- Ca2ScOGe in P4/mmm: ML-r²SCAN free-carrier plasma frequency 3.2 eV
- PtRh2Sb in P4/mmm: ML-r²SCAN free-carrier plasma frequency 3.4 eV